Surrogate-model predictions for materials that may not exist (not simulated directly)

gamma-lithium orthothiophosphate, neutral missing sulfur atom (VS), S-rich growth conditions | ML-r²SCAN | formation energy E_f: 1.91 eV
LaNiGaN [P4/nmm] | ML-r²SCAN | predicted E_g: 0.00 eV
Ag3Lu/a-ZrO2 interface | ML-r²SCAN (remark: a learned potential made the glass) | rigid work of separation: 2.27 J/m²
amorphous Ta0.6Si0.4O2.3 on Ge7Sn | ML-r²SCAN with hybrid band edges (remark: a learned potential made the glass; this method failed a lab check) | conduction band offset (Ta0.6Si0.4O2.3 relative to Ge7Sn): 2.34 eV
ZnCaO2 [I-42d, #122] | ML-r²SCAN | bulk modulus B_0: 100 GPa
non-crystalline Te0.82Al0.18O1.91 | ML-r²SCAN (remark: a learned potential made the glass) | static dielectric constant: 17.9
Tl2MnCaNa2Cl8 [Cm, #8] | ML-r²SCAN+rVV10 | bulk modulus B_0: 24.8 GPa
Al0.8125Ga0.1875P/Al0.3125Ga0.6875As0.25P0.75 on InAs(001) | ML-HSE06 + SOC (remark: this method failed a lab check) | valence band offset (Al0.8125Ga0.1875P relative to Al0.3125Ga0.6875As0.25P0.75): -0.31 eV
BiGaTeS2 [P21/m], at 300 K | ML-r²SCAN+rVV10 | isotopically pure κ_ph: 1.41 W/m-K
crystalline W3TiC4 on amorphous Al2O3 | ML-r²SCAN (remark: a learned potential made the glass) | rigid work of separation: 1.07 J/m²
AlNi2SrSi [P4/nmm, #129] | ML-r²SCAN | Drude plasma frequency: 4.62 eV
Na2Zn5Si [Amm2], (102) surface | ML-r²SCAN | surface energy per unit area: 0.65 J/m²
Ni(111)/fluorite-type SrF2(111) interface | ML-r²SCAN+rVV10 with HSE06 band edges | Schottky barrier Φ_n: 3.50 eV
Ba4As2O(101) on top of CaF2(111) | ML-r²SCAN+rVV10 (remark: this method failed a lab check) | work per unit area to separate the interface into two free surfaces: 0.36 J/m²
N in hcp Co at 750 K | ML-r²SCAN | free energy of solute segregation to grain boundaries: -0.50 eV
Dy2 O10 Si3 Sr1 [P2_1/m], Cu on the Dy site | ML-HSE (remark: further charges may be stable; 4f levels left out) | (0/-) level relative to the valence band maximum: 1.67 eV
C8H10F3N3O4 [P1, #1] | ML-HSE | predicted E_g: 5.58 eV
AlCo2Y2(310) surface [Immm, #71] | ML-r²SCAN | work function φ: 3.48 eV
amorphous Ba84Zr8Ti8 oxide | ML-r²SCAN+rVV10 (remark: a learned potential made the glass) | mass density: 5.36 g/cm3
AlBeSiO3N [P2_1/m, #11] | ML-r²SCAN | elastic shear modulus: 99 GPa
ordered Zn0.5Hg0.5PuO4 [Cmmm, #65] | ML-r²SCAN | E_f: -2.06 eV/atom
Mn3SrS4 [P2/c, #13] | ML-r²SCAN | E_f: -1.38 eV/atom
B3S2NO [R3, #146] | ML-r²SCAN, quasi-harmonic to first order | average linear CTE at room temperature (r2SCAN): 6.1 ppm/°C
c-BN(001) contacted by Sc5Sn3 | ML-r²SCAN | interface energy: 2.26 J/m²
I-42m Ag2BaGeS4(001) on R3m ZrCl2(0001) | ML-r²SCAN+rVV10 with HSE06 band edges | valence band offset (Ag2BaGeS4 relative to ZrCl2): -0.79 eV
Sr5W2O10 [C2221] | ML-r²SCAN and HSE06 | electronic dielectric constant: 3.98
non-crystalline Al0.63Si0.18Sr0.1Ba0.09O1.5 | ML-r²SCAN+rVV10 (remark: a learned potential made the glass) | mass density: 3.32 g/cm3
Mo3CaTe3(12-30) surface [P6_3/m, #176] | ML-r²SCAN+rVV10 | surface energy per unit area: 0.50 J/m²
TlAu2CuSe4(110) surface [I-42m, #121] | ML-r²SCAN+rVV10 | surface energy per unit area: 0.38 J/m²
Fd-3m LiGa(110) on I41/amd NbBO4(100) | ML-r²SCAN+rVV10 (remark: this method failed a lab check) | work per unit area to separate the interface into two free surfaces: 1.53 J/m²
Ir(111)/anti-CdI2-type Ta2C(01−12) interface | ML-r²SCAN+rVV10 (remark: this method failed a lab check) | reversible work per unit area to separate the interface into two free surfaces: 4.75 J/m²
Ru4LaB4 [P4_2/n, #86], neutral missing boron atom (VB), B-rich growth conditions | ML-r²SCAN | formation energy E_f: 2.40 eV